Estimates for ideal, clean interfaces

With surrogate r2SCAN+rVV10, we obtain for P-31m SrSb2O6(10-11) on Cmc21 Y3GaO6(110) an interface separation energy of 1.3 J/m^2.
With surrogate r2SCAN+rVV10, we obtain for LaZn (110) deposited on AlB<sub>2</sub> (0001) an interface separation energy of 3.2 J/m^2.